Properties predicted by machine learning for materials that may not exist.

compound, space group, case, theory, remark, result
AuGeSe3, Pm, -, ML-r2SCAN+rVV10, -, formation energy -0.15 eV per atom
Sr25Mg7O32, "Fmmm, No. 69", -, ML-r2SCAN0, -, predicted band-gap energy 5.67 eV
Ba4TiP4(100) surface, "P-43n, No. 218", from the bulk band edges, ML-DFT-r2SCAN, -, IP 2.89 eV
crystalline Al3YN4/a-ZrO2 interface, -, -, ML-DFT-r2SCAN, a learned potential made the glass, work of separation with slabs frozen at the interface geometry 3.05 J/m²